Estimated by a model fitted to DFT

When the 1NN complex of the Sc_Si substitutional defect with N on the Si sublattice in 4H-SiC is calculated with estimated HSE06 (remark: shallow levels aren't counted), the transition level above valence band (-1/-2) is 2.95 eV.
We ran ML-predicted HSE06 on S substituting for O paired with the Ti-on-In substitution at nearest-neighbour distance in bixbyite In2O3 (Ia-3) and found that its charge-conserving binding energy for S_O(+6) + Ti_In(+1) → S_O–Ti_In(+7) is -0.92 eV.
When the nearest-neighbour configuration of the Sb_Al substitutional defect and the Ta_Al substitutional defect in wurtzite AlN is calculated with ML-predicted HSE06, the fixed-charge binding energy (q = +1) is 0.93 eV.
We ran surrogate HSE06 on P occupying one N site paired with the Nb_Ga substitutional defect at nearest-neighbour distance in wurtzite GaN (P63mc) and found that its charge-conserving binding energy for Nb_Ga(+1) + P_N(0) → Nb_Ga–P_N(+1) is 0.24 eV.